Surrogate-model predictions

- β-gallia-type Ga2O3(100)–Ta(110) interface: ML-r2SCAN+rVV10 with HSE06 band edges Schottky barrier height for electrons 0.18 eV